Properties predicted by machine learning (not simulated directly)

With ML-DFT (PBEsol), we obtain for NaSc2Ti2VN6 in P-3m1 a bulk modulus of 199 GPa.
With ML-r2SCAN+rVV10 with HSE06 band edges, we obtain for BaTe3(001) [P-421m] with an YNi2(100) [Fd-3m] overlayer (remark: this method failed a lab check) an electron barrier of 0.29 eV.
Calculations on BaFe2Te4 in I4/m with ML-r2SCAN meta-GGA yield a mean electron effective mass of 1.52 electron masses.
Calculations on Cu8Ga3 in C2/m with ML-r2SCAN meta-GGA yield a plasma frequency of 8.06 eV.
Calculations on NaCa7Sn3Se8O3 in P1 with ML-r2SCAN meta-GGA yield a hole mass of 1.80 m_e.
With ML-r2SCAN+rVV10, we obtain for two-layer GeTa2 (remark: this method failed a lab check) a work of separation of 0.444 J/m².
Calculations on La9Ge4P8Pd3 in I-43d with ML-r2SCAN+rVV10 yield a formation energy of -1.31 eV per atom.
Calculations on the (041) surface of Pr(CN2)F in Cmcm (from the bulk band edges) with ML-r2SCAN+U (remark: 4f levels left out) yield an ionization potential of 5.82 eV.
Calculations on Cr on Si(001), with segregated Sr with ML-r2SCAN with HSE06 band edges (remark: this method failed a lab check) yield an electron barrier of 0.32 eV.
With ML-r2SCAN+rVV10, we obtain for Se3WO6 in I-43m a hole mass of 4.4 m_e.
Calculations on Sc in dilute solid solution in Al in P63/mmc with ML-r2SCAN meta-GGA yield a heat of solution from its element of -1.16 eV.
With ML-r2SCAN on a learned potential's paths, we obtain for vacancy-mediated B self-diffusion in NbB in Pnma (path: the easiest) a migration barrier of 1.80 eV.
With ML-r2SCAN+U, we obtain for double perovskite NaNdMnWO6 (remark: without LO-TO splitting) a highest zone-center phonon frequency of 823 cm⁻¹.
Calculations on the (110) surface of K6Tl5Sb3Te2I24 in C2/m (from the bulk band edges) with ML-r2SCAN+rVV10 yield an ionization potential of 5.75 eV.
Calculations on Bi8VSi7O28 in P1 with ML-r2SCAN meta-GGA yield a hole mass of 18.4 m_e.
Calculations on Yb3Ge5 on AlGaAs2(110) with ML-r2SCAN with HSE06 band edges (remark: this method failed a lab check) yield an electron barrier of 0.80 eV.
With ML-r2SCAN+rVV10 with HSE06 band edges, we obtain for Pmn21 Ag3PS4(100) on P-3m1 MgO2H2(0001) a valence offset (film less substrate) of 0.33 eV.
With ML-r2SCAN meta-GGA, we obtain for amorphous 57.1SiO2-22.9Ta2O5-13.6Al2O3-6.4Y2O3 (mol%) (remark: a learned potential made the glass) an estimated gap with tail states of 3.91 eV.
Calculations on the (21-31) surface of Sc2Cu14Si4Ni2Au in P6/mmm with ML-r2SCAN meta-GGA yield a work function of 4.48 eV.
With ML-r2SCAN meta-GGA, we obtain for the (100) surface of La2Ti3O7Te2 in Cmc21 an ionization potential of 5.61 eV.
With ML-r2SCAN meta-GGA, we obtain for amorphous 59.8SiO2-22Y2O3-18.3ZrO2 (mol%) (remark: a learned potential made the glass) a static dielectric constant of 11.1.
Calculations on the (010) surface of BiGa2AsS6 in Cm with an ML model of the study of adsorption in HSE06+D4 (starting from r2SCAN+rVV10's structures) yield an adsorption energy of H by HSE06+D4 of -0.16 eV.
Calculations on the (310) surface of A-site-ordered spinel LiInCr4S8 with ML-r2SCAN+rVV10 yield a surface energy of 0.98 J/m².
Calculations on Cs2PdPu3O12 in C2/m with ML-r2SCAN meta-GGA yield an estimated band gap of 0.26 eV.